Li4BaYb2As4 (Immm, No. 71) by ML-r2SCAN -> ΔEf -1.14 eV atom⁻¹